According to ML-r2SCAN, Li₁₁(PO₄)₄ (space group P2₁/m) has an elastic stiffness constant C13 of 40 GPa.